Neither calculated nor measured, every value below is a machine-learned model's estimate of what the named method would find. Some random noise has been added.

In this work, the pair binding energy (neutral defects, energy released on pairing) for a complex of a Zn interstitial and a Mn interstitial in ceria (cerium dioxide) (Fm-3m, No. 225) at the ML-HSE06 level is 1.26 eV.
Note that the ML-HSE06 binding energy of the complex for neutral pair from neutral constituents (energy released on pairing) for H on P's site next to interstitial Cr in zinc-blende GaP (F-43m) is 2.8 eV.
For reference, the ML-HSE06 binding energy of the complex (energy cost of separating the pair) for neutral pair from neutral constituents for a Na interstitial defect paired with a substitutional Na impurity at the Mo site in molybdenite (MoS2) (P6_3/mmc) is 1.7 eV.
Note that the ML-HSE06 binding energy Eb (energy cost of separating the pair) for neutral pair from neutral constituents for a Cd substitutional on Hf paired with a Te substitutional on O (CdHf–TeO) in hafnon (hafnium silicate) is 3.07 eV.
For the defect-pair binding energy for the Y-on-Mo substitution adjacent to a single Si atom replacing Mo in ML MoSe2 (remark: all defects neutral), the ML-HSE06 value is about 1.1 eV.
With exchange and correlation described by ML-HSE06, the binding energy (isolated defects minus complex) for neutral defects for C_i–Cl_F in Ca1 F2 (Fm-3m) is about 0.4 eV.
The pairing energy (positive if bound) for neutral defects obtained with ML-HSE06 for the calcium-bismuth pair (Ca_{Al}–Bi_{N}) in 2H-AlN is 0.6 eV.
With ML-HSE06, the binding energy (positive if they attract) (between neutral defects) for Ba on Y's site next to Pt on Y's site in cubic Y2O3 (Ia-3) is 0.8 eV.
In this work, the E_bind for neutral defects (positive = bound) for a defect pair of Pd incorporated on the Mo sublattice and an interstitial Cl atom in molybdenite (molybdenum disulfide) (P6_3/mmc, no. 194) at the ML-HSE06 level is 1.3 eV.
Q: What is the ML-HSE06 pairing energy (neutral defects, positive means attraction) for the V$_\text{Hf}$–F$_\text{O}$ pair in ordered Hf$_{0.5}$Zr$_{0.5}$O$_2$ (No. 7, an ordered alloy)? A: 4.8 eV.
For reference, the ML-HSE06 binding energy (positive if they attract) (between neutral defects) for the Nb–Fe complex (Nb_i–Fe_Sc) in cubic scandium(III) oxide is 3.60 eV.
Evaluating the association energy (neutral defects, > 0 is attractive) for the Cl_i–Cr_i pair in cubic In2O3 with ML-HSE06 gives 3.8 eV.
Method: ML-HSE06; property: association energy (energy released on pairing) for neutral defects; structure: Cd on Ga's site next to interstitial Sc in CuAu-I ordered InGaAs2 (P-4m2, an ordered alloy); value: about 1.6 eV.
